crystal; symmetry; functional; bulk modulus [GPa]
Cu2PtGa; Pmmn; ML-r²SCAN; 177